Properties predicted by machine learning.

(111̄) triclinic Cs1 S3 Sn1 surface (P1̄, no. 2) / ML-r2SCAN meta-GGA / surface energy: 0.16 J/m²
(101) tetragonal Na1 Np3 O12 Tl4 surface (P4₂/mcm, no. 132) / ML-r2SCAN meta-GGA / surface energy: 0.45 J/m²
(111) cubic Pt7 Sn1 surface (Fm3̄m, no. 225) / ML-RPBE / adsorption energy of CO by RPBE: -1.59 eV
(100) triclinic ordered Cu₈GeTe₁.₅Se₄.₅ surface (P1, no. 1) / ML-r2SCAN meta-GGA / ionization potential: 4.92 eV
(011) triclinic Cu1 H6 Mo2 N4 O7 Si7 surface (P1̄, no. 2), from the bulk band edges / ML-HSE06 hybrid DFT / ionization potential: 5.96 eV
tetragonal Si2 Sr1 Zn6 (P4/mmm, no. 123) / ML-r2SCAN meta-GGA / mean linear thermal expansion at 300 K: 19.6 ppm/K
cubic platinum (Fm3̄m, no. 225), isolated Ta impurity / ML-r2SCAN meta-GGA / heat of solution from its element: -3.84 eV
trigonal C1 Cu2 F2 N2 (P3̄m1, no. 164) / ML-r2SCAN meta-GGA / formation energy: -0.63 eV per atom
monoclinic Fe1 Ga1 Pt4 (C2/m, no. 12) / ML-r2SCAN meta-GGA / plasma frequency: 5.06 eV
(010) orthorhombic Ca2 Cl5 Cs1 surface (Cmmm, no. 65) / ML-r2SCAN+rVV10 / ionization potential: 6.76 eV
amorphous SiO2/HfO2 with an oxide layer of Tb / ML-r2SCAN meta-GGA (remark: a learned potential made the glass; this method failed a lab check; the HfO2 is largely crystalline) / threshold shift: -0.410 V
SrV6Pb2F24 (P2/c), at 300 K / ML-r2SCAN+U / isotopically pure lattice thermal conductivity: 1.07 W/(m K)
Sc3TiZn6In2Ag3 (P-1) / ML-r2SCAN meta-GGA / plasma frequency: 2.75 eV
orthorhombic Au1 Ba2 Sn3 (Fmmm, no. 69) / ML-r2SCAN meta-GGA / shear modulus: 26.5 GPa
AgMg(110)/InTaO₄(010) (wolframite structure) interface / ML-r2SCAN+rVV10 (remark: this method failed a lab check) / work of separation: 1.61 J/m²
LiTa3Ru4 (I4/mmm), (116) surface / ML-r2SCAN meta-GGA / surface energy: 2.94 J/m²